Surrogate-model predictions

The (Cu_{i}–Li_{i}) defect complex in diamond cubic Si was studied in ML-predicted HSE06 (remark: shallow levels aren't counted), where its transition level above valence band (+2/+1) equals 0.6 eV. The (Be_{Ga}–Fe_{i}) defect complex in zinc blende GaAs was studied in ML-HSE06 (remark: shallow levels aren't counted), where its transition level above valence band (0/-1) equals 1.15 eV. Within surrogate HSE06, the (Si_{Al}–C_{i}) defect complex in 2H-AlN (remark: shallow levels aren't counted) is found to have a transition level above valence band (+1/0) of 2.91 eV. Within surrogate HSE06, the (In_{Ga}–v_{N}) defect complex in wurtzite GaN (P63mc) (remark: shallow levels aren't counted) is found to have a transition level above valence band (0/-1) of 3.19 eV. Interstitial Cu next to interstitial Cu in alpha-Al2O3 (R-3c) was studied in ML-HSE06 (remark: shallow levels aren't counted), where its transition level above valence band (+2/0) equals 6.38 eV. Within ML-predicted HSE06, B on Ga's site next to Cl on O's site in β-Ga2O3 (C2/m) (remark: shallow levels aren't counted) is found to have a transition level above valence band (+2/+1) of 0.13 eV. Ti on Hf's site next to interstitial Mn in monoclinic HfO2 (P21/c) was studied in estimated HSE06 (remark: shallow levels aren't counted), where its transition level above valence band (+4/+3) equals 1.35 eV. The (H_{i}–O_{i}) defect complex in sphalerite-type CdTe was studied in ML-HSE06 (remark: shallow levels aren't counted), where its transition level above valence band (+1/-1) equals 1.43 eV. The (Se_{O}–v_{O}) defect complex in α-quartz SiO2 was studied in ML-predicted HSE06 (remark: shallow levels aren't counted), where its transition level above valence band (0/-1) equals 7.38 eV. Interstitial Cr next to interstitial N in 4H-SiC (P63mc) was studied in ML-estimated HSE06 (remark: shallow levels aren't counted), where its transition level above valence band (+1/0) equals 1.98 eV. Within ML-predicted HSE06, the (Na_{Zn}–Cl_{i}) defect complex in zinc blende ZnSe (F-43m) (remark: shallow levels aren't counted) is found to have a transition level above valence band (0/-1) of 1.07 eV. Within ML-predicted HSE06, the (Fe_{Al}–Na_{i}) defect complex in rhombohedral AlLaO3 (R-3c) (remark: shallow levels aren't counted) is found to have a transition level above valence band (+1/0) of 3.24 eV. Within ML-predicted HSE06, the (Al_{In}–Se_{O}) defect complex in bixbyite In2O3 (Ia-3) (remark: shallow levels aren't counted) is found to have a transition level above valence band (+2/0) of 1.52 eV. The (O_{As}–Se_{As}) defect complex in cubic BAs was studied in ML-HSE06 (remark: shallow levels aren't counted), where its transition level above valence band (+2/+1) equals 0.17 eV. Ge on Mg's site next to interstitial H in MgO (Fm-3m) was studied in estimated HSE06 (remark: shallow levels aren't counted), where its transition level above valence band (+1/-1) equals 4.93 eV. The (Ga_{Ge}–Y_{Ge}) defect complex in rutile GeO2 was studied in ML-estimated HSE06 (remark: shallow levels aren't counted), where its transition level above valence band (0/-1) equals 0.77 eV. Within estimated HSE06, the (C_{S}–La_{W}) defect complex in tungstenite (WS2) (P63/mmc) (remark: shallow levels aren't counted) is found to have a transition level above valence band (-1/-2) of 1.15 eV. The (Hf_{Sr}–Te_{O}) defect complex in antiferrodistortive TiSrO3 was studied in ML-estimated HSE06 (remark: shallow levels aren't counted), where its transition level above valence band (+2/0) equals 3.27 eV. Within surrogate HSE06, Mo on Be's site next to S on O's site in wurtzite BeO (P63mc) (remark: shallow levels aren't counted) is found to have a transition level above valence band (+1/0) of 5.32 eV. The (C_{La}–Si_{La}) defect complex in hexagonal La2O3 (P-3m1) was studied in surrogate HSE06 (remark: shallow levels aren't counted), where its transition level above valence band (0/-2) equals 3.99 eV. Within surrogate HSE06, the (B_{C}–Zn_{C}) defect complex in diamond (C) (remark: shallow levels aren't counted) is found to have a transition level above valence band (-1/-2) of 3.89 eV. Re on Zn's site next to Se on O's site in InGaZnO4 (P2/m) (an ordered alloy) was studied in estimated HSE06 (remark: shallow levels aren't counted), where its transition level above valence band (+3/+2) equals 1.6 eV. The (Ag_{Zr}–Mn_{Zr}) defect complex in hafnium zirconium oxide HfZrO4 (Pc) (compositionally ordered alloy) was studied in ML-estimated HSE06 (remark: shallow levels aren't counted), where its transition level above valence band (0/-1) equals 1.17 eV. Interstitial Be next to interstitial O in h-BN (P63/mmc) was studied in surrogate HSE06 (remark: shallow levels aren't counted), where its transition level above valence band (+1/0) equals 2.52 eV. Within ML-HSE06, the (Ge_{Zn}–Li_{i}) defect complex in wurtzite ZnO (remark: shallow levels aren't counted) is found to have a transition level above valence band (+3/+1) of 1.89 eV. The (P_{O}–Se_{O}) defect complex in baddeleyite (ZrO2) was studied in ML-predicted HSE06 (remark: shallow levels aren't counted), where its transition level above valence band (+1/-1) equals 2.91 eV. The (As_{In}–O_{P}) defect complex in zinc blende InP (F-43m) was studied in surrogate HSE06 (remark: shallow levels aren't counted), where its transition level above valence band (0/-1) equals 1.31 eV. The (O_{F}–Ti_{Ca}) defect complex in calcium fluoride CaF2 (Fm-3m) was studied in ML-HSE06 (remark: shallow levels aren't counted), where its transition level above valence band (+1/0) equals 5.41 eV. The (Ga_{Mo}–v_{S}) defect complex in 2H-MoS2 (P63/mmc) was studied in ML-estimated HSE06 (remark: shallow levels aren't counted), where its transition level above valence band (-2/-3) equals 1.31 eV. The (Sr_{Zr}–v_{Si}) defect complex in zircon (ZrSiO4) was studied in estimated HSE06 (remark: shallow levels aren't counted), where its transition level above valence band (+1/0) equals 0.37 eV. The (Ga_{N}–Li_{Si}) defect complex in beta-Si3N4 was studied in ML-estimated HSE06 (remark: shallow levels aren't counted), where its transition level above valence band (+3/+2) equals 0.85 eV. Within ML-estimated HSE06, the (v_{As}–v_{As}) defect complex in zinc blende AlAs (remark: shallow levels aren't counted) is found to have a transition level above valence band (+2/0) of 0.89 eV.